intermetallic Zr<sub>6</sub>BaLi<sub>2</sub> in P-62m, no. 189
functional: ML-DFT-r2SCAN
shear wave velocity: 2.09 km/s

Li10Mg5Pt in P4mm
functional: ML-DFT-r2SCAN
shear wave velocity: 2.48 km/s

intermetallic Ba<sub>2</sub>AgAl in R3m, no. 160
functional: ML-r2SCAN+rVV10
shear wave velocity: 1.172 km/s

Ta<sub>2</sub>TeSe<sub>4</sub>S<sub>4</sub> in P3m1, no. 156
functional: ML-r2SCAN+rVV10
shear wave velocity: 1.71 km/s

scandium hafnium silicide (ScHfSi<sub>2</sub>) in Cmmm, no. 65
functional: ML-DFT-r2SCAN
shear wave velocity: 3.55 km/s

intermetallic U<sub>2</sub>FeAl<sub>7</sub> in P4mm, no. 99
functional: ML-DFT-r2SCAN
shear wave velocity: 3.05 km/s

intermetallic MgFe<sub>17</sub>Hg<sub>4</sub>Zn<sub>4</sub> in P4/m, no. 83
functional: ML-DFT-r2SCAN
shear wave velocity: 1.95 km/s

TaNb<sub>7</sub>Te<sub>4</sub>W<sub>2</sub>Se<sub>14</sub> in F-43m, no. 216
functional: ML-r2SCAN+rVV10
shear wave velocity: 2.41 km/s

KNaBi2Ti2O8 in P-6m2
functional: ML-r2SCAN+rVV10
shear wave velocity: 2.34 km/s

Be<sub>2</sub>Al<sub>3</sub>BS<sub>8</sub> in P1, no. 1
functional: ML-r2SCAN+rVV10
shear wave velocity: 4.33 km/s

intermetallic Zr<sub>6</sub>PdGa<sub>2</sub> in P-62m, no. 189
functional: ML-DFT-r2SCAN
shear wave velocity: 2.73 km/s

Zn<sub>3</sub>Cd<sub>3</sub>Ge<sub>4</sub>Te<sub>6</sub>Se<sub>6</sub> in I2<sub>1</sub>2<sub>1</sub>2<sub>1</sub>, no. 24
functional: ML-DFT-r2SCAN
shear wave velocity: 1.81 km/s

yttrium iron platinum silicide (Y<sub>2</sub>FePt<sub>3</sub>Si<sub>4</sub>) in P-4m2, no. 115
functional: ML-DFT-r2SCAN
shear wave velocity: 2.48 km/s

Ti4RhAg in F-43m
functional: ML-DFT-r2SCAN
shear wave velocity: 2.81 km/s

intermetallic Sc<sub>3</sub>RhIn<sub>3</sub>Sn<sub>2</sub> in P-62m, no. 189
functional: ML-DFT-r2SCAN
shear wave velocity: 2.55 km/s

YGe2 in P6222
functional: ML-DFT-r2SCAN
shear wave velocity: 2.82 km/s